Neural-network predictions for materials that may not exist:

## lithium orthoniobate (100) with an Ag3PSe4(010) overlayer
ML-r2SCAN+rVV10 results
shortest interatomic distance across the interface: 2.56 Å

## Zr3GeO8(101) with a platinum(110) overlayer
ML-r2SCAN+rVV10 results
shortest interatomic distance across the interface: 2.04 Å

## disilicon dinitride oxide (110) with a niobium pentoxide (100) overlayer
ML-r2SCAN+rVV10 results
shortest interatomic distance across the interface: 1.69 Å

## trigonal silica(01-11) with a Nb5Te4(110) overlayer
ML-r2SCAN+rVV10 results
shortest interatomic distance across the interface: 2.06 Å

## F-43m CdSe(110) on I4/mmm Sr3Ti2O7(001)
ML-r2SCAN+rVV10 results
shortest interatomic distance across the interface: 2.21 Å

## Pmn21 WTe2(001) on P-3m1 PtSe2(0001)
ML-r2SCAN+rVV10 results
shortest interatomic distance across the interface: 3.56 Å

## P42/mnm TiO2(100) on P-3m1 CaMg2As2(0001)
ML-r2SCAN+rVV10 results
shortest interatomic distance across the interface: 1.97 Å

## magnesium metavanadate (001) with a diplatinum silicide (100) overlayer
ML-r2SCAN+rVV10 results
shortest interatomic distance across the interface: 1.75 Å

## Co2FeAl(110) with a strontium molybdate (101) overlayer
ML-r2SCAN+rVV10 results
shortest interatomic distance across the interface: 1.91 Å

## hafnium diselenide (0001) with a silver thioarsenate (010) overlayer
ML-r2SCAN+rVV10 results
shortest interatomic distance across the interface: 3.21 Å

## niobium(110) with a tellurium(10-10) overlayer
ML-r2SCAN+rVV10 results
shortest interatomic distance across the interface: 2.71 Å

## tetragonal barium titanate (100) with a cobalt monogermanide (001) overlayer
ML-r2SCAN+rVV10 results
shortest interatomic distance across the interface: 1.85 Å

## cubic copper(I) iodide (110) with a terbium arsenide (100) overlayer
ML-r2SCAN+rVV10 results
shortest interatomic distance across the interface: 2.29 Å

## Y3TaO7(010) with a nickel(100) overlayer
ML-r2SCAN+rVV10 results
shortest interatomic distance across the interface: 1.90 Å

## tricalcium tungstate (10-1) with a silver(100) overlayer
ML-r2SCAN+rVV10 results
shortest interatomic distance across the interface: 2.25 Å

## Fm-3m Al(111) on R-3m LaCuO2(11-20), fit 3
ML-r2SCAN+rVV10 results
shortest interatomic distance across the interface: 1.80 Å